{"compound": "film of Zn(0001) on Ta-ended Ta2B(001)", "method": "ML-r²SCAN+rVV10", "remark": "this method failed a lab check", "work of adhesion W_ad (at most 2γ_metal) [J m-2]": 1.15}
{"compound": "film of W(110) on rutile-structured GeO2(100)", "method": "ML-r²SCAN+rVV10", "remark": "this method failed a lab check", "work of adhesion W_ad (at most 2γ_metal) [J m-2]": 2.55}
{"compound": "film of Pd(001) on SrO-ended SrTiO3(001)", "method": "ML-r²SCAN+rVV10", "remark": "this method failed a lab check", "work of adhesion W_ad (at most 2γ_metal) [J m-2]": 1.16}
{"compound": "film of La(001) on TaSi2(10−11)", "method": "ML-r²SCAN+rVV10", "remark": "this method failed a lab check", "work of adhesion W_ad (at most 2γ_metal) [J m-2]": 1.66}
{"compound": "Ag(111) on MgTiO3(10−14) (ilmenite structure)", "method": "ML-r²SCAN+rVV10", "remark": "this method failed a lab check", "work of adhesion W_ad (at most 2γ_metal) [J m-2]": 0.68}
{"compound": "film of Os(0001) on Si2N2O(010)", "method": "ML-r²SCAN+rVV10", "remark": "this method failed a lab check", "work of adhesion W_ad (at most 2γ_metal) [J m-2]": 2.40}
{"compound": "film of Re(0001) on KCl(001)", "method": "ML-r²SCAN+rVV10", "remark": "this method failed a lab check", "work of adhesion W_ad (at most 2γ_metal) [J m-2]": 0.426}
{"compound": "CuAu(101) on GeO2(100) (rutile structure)", "method": "ML-r²SCAN+rVV10", "remark": "this method failed a lab check", "work of adhesion W_ad (at most 2γ_metal) [J m-2]": 0.57}
{"compound": "Y(0001) on AlF3(11−20) (rhombohedral trifluoride structure)", "method": "ML-r²SCAN+rVV10", "remark": "this method failed a lab check", "work of adhesion W_ad (at most 2γ_metal) [J m-2]": 1.22}
{"compound": "In(101) on Ti2N(110) (anti-rutile structure)", "method": "ML-r²SCAN+rVV10", "remark": "this method failed a lab check", "work of adhesion W_ad (at most 2γ_metal) [J m-2]": 1.05}
{"compound": "film of Ag(111) on rutile-structured GeO2(101)", "method": "ML-r²SCAN+rVV10", "remark": "this method failed a lab check", "work of adhesion W_ad (at most 2γ_metal) [J m-2]": 1.05}
{"compound": "film of Sb(0001) on Ta3N5(011)", "method": "ML-r²SCAN+rVV10", "remark": "this method failed a lab check", "work of adhesion W_ad (at most 2γ_metal) [J m-2]": 0.436}
{"compound": "RuAl(110) on Ta-ended TaN(10−12) (tungsten carbide structure)", "method": "ML-r²SCAN+rVV10", "remark": "this method failed a lab check", "work of adhesion W_ad (at most 2γ_metal) [J m-2]": 4.28}
{"compound": "film of TiAl(101) on Li2SiO3(100)", "method": "ML-r²SCAN+rVV10", "remark": "this method failed a lab check", "work of adhesion W_ad (at most 2γ_metal) [J m-2]": 0.67}
{"compound": "film of K(110) on SrO-ended SrTiO3(001)", "method": "ML-r²SCAN+rVV10", "remark": "this method failed a lab check", "work of adhesion W_ad (at most 2γ_metal) [J m-2]": 0.265}
{"compound": "Ag(001) on RhSi(001) (FeSi structure)", "method": "ML-r²SCAN+rVV10", "remark": "this method failed a lab check", "work of adhesion W_ad (at most 2γ_metal) [J m-2]": 2.08}
{"compound": "film of Al3Sc(111) on N-ended Ta2N(11−21)", "method": "ML-r²SCAN+rVV10", "remark": "this method failed a lab check", "work of adhesion W_ad (at most 2γ_metal) [J m-2]": 2.51}
{"compound": "film of Ta(110) on BaO-ended BaTiO3(001)", "method": "ML-r²SCAN+rVV10", "remark": "this method failed a lab check", "work of adhesion W_ad (at most 2γ_metal) [J m-2]": 1.12}
{"compound": "film of Zn(0001) on BaSO4(001)", "method": "ML-r²SCAN+rVV10", "remark": "this method failed a lab check", "work of adhesion W_ad (at most 2γ_metal) [J m-2]": 0.361}
{"compound": "film of Sn(100) on O-ended PdCoO2(0001)", "method": "ML-r²SCAN+rVV10", "remark": "this method failed a lab check", "work of adhesion W_ad (at most 2γ_metal) [J m-2]": 1.21}
{"compound": "film of Cu3Au(111) on Sc2Si2O7(110)", "method": "ML-r²SCAN+rVV10", "remark": "this method failed a lab check", "work of adhesion W_ad (at most 2γ_metal) [J m-2]": 0.67}
{"compound": "film of Cu3Au(111) on SrHfO3(001)", "method": "ML-r²SCAN+rVV10", "remark": "this method failed a lab check", "work of adhesion W_ad (at most 2γ_metal) [J m-2]": 1.12}
{"compound": "Al(111) on LiYF4(101) (scheelite structure)", "method": "ML-r²SCAN+rVV10", "remark": "this method failed a lab check", "work of adhesion W_ad (at most 2γ_metal) [J m-2]": 0.377}
{"compound": "film of Na(110) on MgWO4(010)", "method": "ML-r²SCAN+rVV10", "remark": "this method failed a lab check", "work of adhesion W_ad (at most 2γ_metal) [J m-2]": 0.457}